Surrogate-model predictions

a film of YGe(001) on HoHg(111) was studied in ML-estimated r2SCAN+rVV10, where its W_sep equals 1.94 J/m2. Within ML-estimated r2SCAN+rVV10, Pm-3m KHgF3(110) on R-3m Ca2PI(10-14) is found to have a W_sep of 1.51 J/m2. a film of FeSe2(101) on LaCuO2(01-12) was studied in ML-estimated r2SCAN+rVV10, where its W_sep equals 0.58 J/m2. Within ML-estimated r2SCAN+rVV10, a film of Ru(0001) on AgGaSe2(110) (remark: this method failed a lab check: work of separation) is found to have a W_sep of 1.99 J/m2. the Na(110)/rock salt-structured HfN(001) interface was studied in ML-estimated r2SCAN+rVV10 (remark: this method has passed no lab check, and failed one on pairs that react), where its W_sep equals 0.81 J/m2. a film of fcc Co(111) on K2UO4(001) was studied in ML-estimated r2SCAN+rVV10 (remark: this method failed a lab check: work of separation), where its W_sep equals 0.42 J/m2. Within ML-estimated r2SCAN+rVV10, Fdd2 Ag2O3(010) on Fd-3m C(110) is found to have a W_sep of 4.12 J/m2. Within ML-estimated r2SCAN+rVV10, a film of Ti3SiC2(0001) on BP(100) (remark: this method failed a lab check: work of separation) is found to have a W_sep of 4.25 J/m2. Within ML-estimated r2SCAN+rVV10, a film of Zr3AlN(021) on Sr2NI(10-14) (remark: this method failed a lab check: work of separation) is found to have a W_sep of 1.14 J/m2. a film of Ti3InN(110) on SrHfO3(001) was studied in ML-estimated r2SCAN+rVV10 (remark: this method failed a lab check: work of separation), where its W_sep equals 2.56 J/m2. Within ML-estimated r2SCAN+rVV10, a film of BaCeO3(010) on PtAs2(100) is found to have a W_sep of 1.14 J/m2. Within ML-estimated r2SCAN+rVV10, a film of NbPd3(001) on CoPt(101) is found to have a W_sep of 4.73 J/m2. Pnma PtSi(100) on I4/mmm Pr2O2Te(101) was studied in ML-estimated r2SCAN+rVV10 (remark: this method failed a lab check: work of separation), where its W_sep equals 1.39 J/m2. Within ML-estimated r2SCAN+rVV10, Fm-3m Ir2P(100) on Fd-3m Ti2C(100) is found to have a W_sep of 5.18 J/m2. Within ML-estimated r2SCAN+rVV10, a film of RuSb2(110) on rhombohedral LaAlO3(11-20) is found to have a W_sep of 0.67 J/m2. Within ML-estimated r2SCAN+rVV10, a film of NiSi(111) on SrSn(010) is found to have a W_sep of 1.68 J/m2.